# ML estimates for possibly hypothetical materials (not first-principles results)

Calculations on PaGe [P63/mmc] with ML-r2SCAN+rVV10 yield a reflection dip wavelength λ_dip of 556 nm.
With ML-r2SCAN, we obtain for ordered Y5Sn1.5Ge1.5 [#189] a resistivity × MFP, worst axis of 59 ×10⁻¹⁶ Ω m².